Surrogate-model predictions

Calculations on Cmcm KCuO2(010) on Pm-3m BaSnO3(100) with surrogate r2SCAN+rVV10 yield a separation work of 0.89 J/m^2.
Calculations on a film of Bi₄Se₃(0001) (R3̄m) on HfMo₂(110) (Fd3̄m) with surrogate r2SCAN+rVV10 yield a separation work of 2.82 J/m^2.